Task: estimate the ML-r2SCAN+rVV10 with HSE06 band edges result for Fm-3m NdSb(100) on Cmcm MgTi2O5(001) (remark: this method failed a lab check; 4f levels left out).
Answer: Schottky barrier height for electrons 0.70 eV

Task: estimate the ML-r2SCAN+rVV10 with HSE06 band edges result for Co<sub>2</sub>Si(001) (Pnma)/Ba<sub>2</sub>PbO<sub>4</sub>(001) (I4/mmm) (remark: this method failed a lab check).
Answer: Schottky barrier height for electrons -0.20 eV

Task: estimate the ML-r2SCAN+rVV10 with HSE06 band edges result for Bi<sub>4</sub>Se<sub>3</sub>(0001) (R-3m)/Sb<sub>2</sub>Te<sub>3</sub>(0001) (R-3m) (remark: this method failed a lab check).
Answer: Schottky barrier height for electrons -0.15 eV

Q: What does ML-r2SCAN+rVV10 with HSE06 band edges give for I4/mmm ZrH2(112) on P63mc GaN(11-20) (remark: this method failed a lab check)?
A: The Schottky barrier height for electrons is 0.88 eV.

Task: estimate the ML-r2SCAN+rVV10 with HSE06 band edges result for P63/mmc Re(10-11) on Fd-3m ZnAl2S4(111) (remark: this method failed a lab check).
Answer: Schottky barrier height for electrons 0.94 eV

Q: What does ML-r2SCAN+rVV10 with HSE06 band edges give for Im-3m Mo(110) on Fm-3m CaS(100) (remark: this method failed a lab check)?
A: The Schottky barrier height for electrons is 0.39 eV.

Q: What does ML-r2SCAN+rVV10 with HSE06 band edges give for Fm-3m TiN(100) on F-43m InAs(110) (remark: this method failed a lab check)?
A: The Schottky barrier height for electrons is -0.31 eV.

Q: What does ML-r2SCAN+rVV10 with HSE06 band edges give for VIr<sub>3</sub>(100) (Pm-3m)/ZrSiO<sub>4</sub>(110) (I4<sub>1</sub>/amd) (remark: this method failed a lab check)?
A: The Schottky barrier height for electrons is 1.98 eV.

Q: What does ML-r2SCAN+rVV10 with HSE06 band edges give for Cu<sub>3</sub>Sn(021) (Pmmn)/AlSb(110) (F-43m) (remark: this method failed a lab check)?
A: The Schottky barrier height for electrons is 0.95 eV.

Task: estimate the ML-r2SCAN+rVV10 with HSE06 band edges result for BaNbO<sub>3</sub>(110) (Pm-3m)/SrTa<sub>2</sub>O<sub>6</sub>(100) (Pnma) (remark: this method failed a lab check).
Answer: Schottky barrier height for electrons 0.25 eV

Q: What does ML-r2SCAN+rVV10 with HSE06 band edges give for Cu(111) (Fm-3m)/SiO<sub>2</sub>(110) (I-42d), coincidence cell 2 (remark: this method failed a lab check)?
A: The Schottky barrier height for electrons is 3.46 eV.

Task: estimate the ML-r2SCAN+rVV10 with HSE06 band edges result for ScGe(010) (Cmcm)/SrO(100) (Fm-3m) (remark: this method failed a lab check).
Answer: Schottky barrier height for electrons 0.52 eV